Machine-learning estimates, not calculations

[ML-estimated r2SCAN+rVV10] SrNb4O6(001) covered by YCu5(10-10): work of separation W_sep = 1.9 J m-2
[ML-estimated r2SCAN+rVV10] C2/m TaSb2(10-1) on C2/m ZnV2O6(001) (remark: this method failed a lab check: work of separation): work of separation W_sep = 0.6 J m-2
[ML-estimated r2SCAN+rVV10] SrPd5(10-10) covered by MoGe2(001): work of separation W_sep = 3.7 J m-2
[ML-estimated r2SCAN+rVV10] HfSi(001) covered by Pd20Te7(11-20): work of separation W_sep = 3.2 J m-2
[ML-estimated r2SCAN+rVV10] TaRu(111) covered by ZrTe(10-10): work of separation W_sep = 2.1 J m-2
[ML-estimated r2SCAN+rVV10] B6As(01-12) covered by LiO(0001): work of separation W_sep = 1.3 J m-2
[ML-estimated r2SCAN+rVV10] I4/mcm Hf2Ge(112) on Im-3m Fe(110): work of separation W_sep = 3.8 J m-2
[ML-estimated r2SCAN+rVV10] tetragonal YSi2(103) covered by MgAu(110): work of separation W_sep = 1.6 J m-2
[ML-estimated r2SCAN+rVV10] Fm-3m AcH2(111) on Cmcm HfSi2(001): work of separation W_sep = 1.6 J m-2
[ML-estimated r2SCAN+rVV10] ThNi2(10-11) covered by ZrRu(110): work of separation W_sep = 3.3 J m-2
[ML-estimated r2SCAN+rVV10] Nb2Se9(001) covered by LaCuO2(01-12): work of separation W_sep = 0.4 J m-2
[ML-estimated r2SCAN+rVV10] I4/m Zr5Te4(100) on Fm-3m PtIn2(110): work of separation W_sep = 0.9 J m-2
[ML-estimated r2SCAN+rVV10] AcH2(111) covered by PtTe2(0001): work of separation W_sep = 1.6 J m-2
[ML-estimated r2SCAN+rVV10] BiO2(100) covered by RbAgO(101): work of separation W_sep = 0.9 J m-2
[ML-estimated r2SCAN+rVV10] Ca3BiN(110) covered by SrHg(110) (remark: this method failed a lab check: work of separation): work of separation W_sep = 1 J m-2
[ML-estimated r2SCAN+rVV10] TiN(001)–Ti(0001) interface (remark: this method has passed no lab check, and failed one on pairs that react): work of separation W_sep = 3.2 J m-2